# Machine-learning estimates for real and hypothetical materials

SrZnO2 (space group Cmcm), (130) surface, from the bulk band edges by ML-r2SCAN => IP 4.2 eV
Tl<sub>2</sub>CO<sub>3</sub> (space group C2/c, #15), (11-1) facet, from the bulk band edges by ML-r²SCAN+rVV10 => IP 5.4 eV
zinc manganese sulfide (Zn<sub>3</sub>MnS<sub>4</sub>) (space group P-4m2, #115), (100) facet, from the bulk band edges by ML-HSE06 => IP 6.7 eV
SrCa2(PO4)2 (space group R-3), (01-15) surface, from the bulk band edges by ML-HSE06 => IP 8.2 eV